Estimates for ideal, clean interfaces

Compound & Theory & Remark & Ideal work of separation (W$_{sep}$) [J/m²] \\
\hline
Pm$\bar{3}$m PrMg(110) with an I4/mmm In(101) overlayer & ML-predicted r2SCAN+rVV10 & - & 1.7 \\
Pm$\bar{3}$m BaZrO$_3$(110) with a Fm$\bar{3}$m Cu(110) overlayer & ML-predicted r2SCAN+rVV10 & this method failed a lab check: work of separation & 1.3 \\